According to ML-r2SCAN+rVV10, ZnGeP<sub>2</sub>(100) (I-42d)/Cu<sub>2</sub>CdSnS<sub>4</sub>(001) (I-42m) (remark: this method failed a lab check) has a work of separation per unit area of 0.87 J m⁻². At the ML-r2SCAN+rVV10 level, NaHoS<sub>2</sub>(0001) (R-3m)/Y<sub>2</sub>SiO<sub>5</sub>(10-1) (C2/c), coincidence cell 2 (remark: this method failed a lab check) shows a work of separation per unit area of 0.71 J m⁻². According to ML-r2SCAN+rVV10, Au(111) (Fm-3m)/Sr<sub>2</sub>TiO<sub>4</sub>(001) (I4/mmm), coincidence cell 2 (remark: this method failed a lab check) has a work of separation per unit area of 0.79 J m⁻². At the ML-r2SCAN+rVV10 level, Nb<sub>3</sub>Si<sub>2</sub>(100) (P4/mbm)/TmMg(100) (Pm-3m) (remark: this method failed a lab check) shows a work of separation per unit area of 3.16 J m⁻². According to ML-r2SCAN+rVV10, W(100) (Pm-3n)/CoPt(100) (P4/mmm) (remark: this method failed a lab check) has a work of separation per unit area of 5.69 J m⁻². At the ML-r2SCAN+rVV10 level, BiOCl(001) (P4/nmm)/Sb<sub>2</sub>Te(0001) (P-3m1) (remark: this method failed a lab check) shows a work of separation per unit area of 0.28 J m⁻². According to ML-r2SCAN+rVV10, P42/mnm SnO2(100) on Pnma Co2Si(001) (remark: this method failed a lab check) has a work of separation per unit area of 2.22 J m⁻². According to ML-r2SCAN+rVV10, Ca<sub>3</sub>Ti<sub>2</sub>O<sub>7</sub>(100) (Cmc2<sub>1</sub>)/CaCN<sub>2</sub>(01-12) (R-3m) (remark: this method failed a lab check) has a work of separation per unit area of 0.80 J m⁻². According to ML-r2SCAN+rVV10, KZnF<sub>3</sub>(100) (Pm-3m)/Ni<sub>3</sub>C(01-12) (R-3c) (remark: this method failed a lab check) has a work of separation per unit area of 1.49 J m⁻². At the ML-r2SCAN+rVV10 level, P-6m2 GaSe(0001) on F-43m SiGe(110) (remark: this method failed a lab check) shows a work of separation per unit area of 0.23 J m⁻². At the ML-r2SCAN+rVV10 level, Ir(110) (Fm-3m)/PbTe(100) (Fm-3m) (remark: this method failed a lab check) shows a work of separation per unit area of 2.59 J m⁻². According to ML-r2SCAN+rVV10, ScVO<sub>4</sub>(101) (I4<sub>1</sub>/amd)/GaP(110) (F-43m) (remark: this method failed a lab check) has a work of separation per unit area of 0.57 J m⁻². At the ML-r2SCAN+rVV10 level, ZrIr<sub>3</sub>(100) (Pm-3m)/HfSiO<sub>4</sub>(110) (I4<sub>1</sub>/amd) (remark: this method failed a lab check) shows a work of separation per unit area of 1.67 J m⁻². According to ML-r2SCAN+rVV10, Mg<sub>2</sub>SiO<sub>4</sub>(100) (Pnma)/SrSe(100) (Fm-3m) (remark: this method failed a lab check) has a work of separation per unit area of 0.95 J m⁻². At the ML-r2SCAN+rVV10 level, NaBr(100) (Fm-3m)/ThO<sub>2</sub>(110) (Fm-3m), coincidence cell 3 (remark: this method failed a lab check) shows a work of separation per unit area of 0.60 J m⁻². At the ML-r2SCAN+rVV10 level, HoS(100) (Fm-3m)/Pt(111) (Fm-3m) (remark: this method failed a lab check) shows a work of separation per unit area of 3.54 J m⁻². At the ML-r2SCAN+rVV10 level, P4/mmm TiAl(110) on I-4 Cu2ZnGeTe4(001) (remark: this method failed a lab check) shows a work of separation per unit area of 2.07 J m⁻². At the ML-r2SCAN+rVV10 level, Sb<sub>2</sub>Se<sub>3</sub>(100) (Pnma)/SrSn<sub>2</sub>As<sub>2</sub>(0001) (R-3m) (remark: this method failed a lab check) shows a work of separation per unit area of 0.31 J m⁻². At the ML-r2SCAN+rVV10 level, ThGe(100) (Fm-3m)/SiC(110) (F-43m) (remark: this method failed a lab check) shows a work of separation per unit area of 2.33 J m⁻². At the ML-r2SCAN+rVV10 level, I41/amd Mo2N(001) on P31c Si3N4(10-10) (remark: this method failed a lab check) shows a work of separation per unit area of 2.85 J m⁻². At the ML-r2SCAN+rVV10 level, RbNdO<sub>2</sub>(10-14) (R-3m)/BN(110) (F-43m) (remark: this method failed a lab check) shows a work of separation per unit area of 1.04 J m⁻². According to ML-r2SCAN+rVV10, Pm-3m PrHg(100) on I41/a BaMoO4(001) (remark: this method failed a lab check) has a work of separation per unit area of 1.63 J m⁻². At the ML-r2SCAN+rVV10 level, RuAl(110) (Pm-3m)/CdS(10-10) (P6<sub>3</sub>mc) (remark: this method failed a lab check) shows a work of separation per unit area of 1.66 J m⁻². According to ML-r2SCAN+rVV10, Sn(100) (I4<sub>1</sub>/amd)/Sr<sub>2</sub>Nb<sub>5</sub>O<sub>9</sub>(001) (P4/mmm) (remark: this method failed a lab check) has a work of separation per unit area of 1.04 J m⁻².